Estimates, from a fitted model

# ML-estimated Debye characteristic temperature [kelvin]
ZnInCuO₃ 370
LaSbF (P4/nmm) 250
LaPb0.59Ba0.41NiO4 360
TbP₂Rh₃ 360
LaSr₀.₁Ba₀.₉NiO₄ 350
Mg3SnO 440
Sm₄RuIn 190
Cs₉LaCr₆I₃₀ 110